ML estimates for known or invented materials (not calculations):

According to ML-HSE, Sc3GaTe6 in #156 has an estimated E_gap of 0.6 eV.